Estimated by a model fitted to DFT

We ran estimated r2SCAN+rVV10 on defect chalcopyrite ZnAl₂Te₄ (100) with a cubic ScS (100) overlayer (remark: this method failed a lab check: work of separation) and found that its work of separation is 0.35 J/m².

We ran estimated r2SCAN+rVV10 on D022 NbGa₃ (101) with a tetragonal TaO₂ (100) overlayer and found that its work of separation is 2.01 J/m².

We ran estimated r2SCAN+rVV10 on orthorhombic BaTiO₃ (100) with a cubic BaNbO₃ (100) overlayer (remark: this method failed a lab check: work of separation) and found that its work of separation is 3.06 J/m².

When trigonal Er₂O₂Se (011̄1) with an antifluorite Ir₂P (100) overlayer is calculated with estimated r2SCAN+rVV10 (remark: this method failed a lab check: work of separation), the work of separation is 1.76 J/m².

When Pm-3m Ca3PN(100) on Pm-3m KHgF3(100) is calculated with estimated r2SCAN+rVV10, the work of separation is 3.95 J/m².

When P63/mmc Hf(10-10) on Fm-3m HgF2(100) is calculated with estimated r2SCAN+rVV10 (remark: this method failed a lab check: work of separation), the work of separation is 5.82 J/m².

When Fm-3m PtIn2(111) on P-3m1 CaMg2N2(0001) is calculated with estimated r2SCAN+rVV10 (remark: this method failed a lab check: work of separation), the work of separation is 1.05 J/m².

We ran estimated r2SCAN+rVV10 on bcc Ta (110) with a trigonal Ta₂C (0001) overlayer and found that its work of separation is 5.83 J/m².

We ran estimated r2SCAN+rVV10 on Immm V3B4(001) on Pm-3m Pd3Sn(110) and found that its work of separation is 4.37 J/m².

We ran estimated r2SCAN+rVV10 on tetragonal ZrSiS (001) with a hexagonal Dy (101̄0) overlayer and found that its work of separation is 2.04 J/m².

When Ce(001) on Ti-ended Ti2GaC(0001) (211 MAX structure) is calculated with estimated r2SCAN+rVV10 (remark: this method has passed no lab check, and failed one on pairs that react), the work of separation is 2.97 J/m².

When P4/mmm SrNb4O6(001) on P213 RhSi(100) is calculated with estimated r2SCAN+rVV10, the work of separation is 1.42 J/m².

We ran estimated r2SCAN+rVV10 on cubic MnS (100) with a rhombohedral LiPb (112̄0) overlayer (remark: this method failed a lab check: work of separation) and found that its work of separation is 0.79 J/m².

When Im-3m K(100) on Fm-3m HfN(100) is calculated with estimated r2SCAN+rVV10, the work of separation is 0.41 J/m².

We ran estimated r2SCAN+rVV10 on P-3m1 Ti2O(0001) on P4/nmm Bi2OS2(001) (remark: this method failed a lab check: work of separation) and found that its work of separation is 3.5 J/m².

When orthorhombic LaFeO₃ (110) with a β-Ta₂N (0001) overlayer is calculated with estimated r2SCAN+rVV10 (remark: this method failed a lab check: work of separation), the work of separation is 2.74 J/m².

We ran estimated r2SCAN+rVV10 on P42/mnm IrO2(101) on I41/amd CaCrO4(110) (remark: this method failed a lab check: work of separation) and found that its work of separation is 1.54 J/m².

When tetragonal Ca₄Sb₂O (001) with a hexagonal Zr₅Ge₃ (101̄0) overlayer is calculated with estimated r2SCAN+rVV10 (remark: this method failed a lab check: work of separation), the work of separation is 1.61 J/m².

We ran estimated r2SCAN+rVV10 on tetragonal TiGa₃ (001) with a cubic LaRu₂ (100) overlayer and found that its work of separation is 3.74 J/m².

When rhombohedral InF₃ (101̄4) with a tetragonal ZrSiSe (001) overlayer is calculated with estimated r2SCAN+rVV10 (remark: this method failed a lab check: work of separation), the work of separation is 0.59 J/m².

We ran estimated r2SCAN+rVV10 on monoclinic TaSb₂ (001) with a cubic NiAl (110) overlayer and found that its work of separation is 2.84 J/m².

When Os (0001) on a monoclinic tungsten trioxide-structured WO₃ (1̄01) substrate is calculated with estimated r2SCAN+rVV10 (remark: this method failed a lab check: a work of adhesion's change between two substrates), the work of separation is 0.92 J/m².

When B2 TbMg (100) with a TaN (101̄0) (P6̄m2) overlayer is calculated with estimated r2SCAN+rVV10, the work of separation is 2.99 J/m².

When hexagonal Ti₂InN (0001) with an oP₁₀-CrB₄ (001) overlayer is calculated with estimated r2SCAN+rVV10, the work of separation is 5.33 J/m².

When I4/mmm NbPd3(112) on P63/mmc Hf(10-10) is calculated with estimated r2SCAN+rVV10, the work of separation is 4.24 J/m².

When P-6m2 WC(11-20) on R3m InGaZnO4(11-20) is calculated with estimated r2SCAN+rVV10 (remark: this method failed a lab check: work of separation), the work of separation is 2.54 J/m².

When hexagonal MnTe (101̄2) with a hexagonal NbN (101̄1) overlayer is calculated with estimated r2SCAN+rVV10 (remark: this method failed a lab check: work of separation), the work of separation is 1.97 J/m².

When Pm-3m Cu3Au(111) on P42/mnm MgF2(101) is calculated with estimated r2SCAN+rVV10 (remark: this method failed a lab check: work of separation), the work of separation is 0.65 J/m².

When Fm-3m CoSi2(110) on Pnma LaGaO3(100) is calculated with estimated r2SCAN+rVV10 (remark: this method failed a lab check: work of separation), the work of separation is 1.8 J/m².

When bcc Ta (100) with a monoclinic Ni₃Sn₄ (100) overlayer is calculated with estimated r2SCAN+rVV10, the work of separation is 4.06 J/m².

When β-K₂SO₄ (001) with a hexagonal Ru (101̄0) overlayer is calculated with estimated r2SCAN+rVV10 (remark: this method failed a lab check: work of separation), the work of separation is 0.55 J/m².

When Pm-3m ScPd3(100) on P63/mcm Zr5Al3C(10-10) is calculated with estimated r2SCAN+rVV10, the work of separation is 4.18 J/m².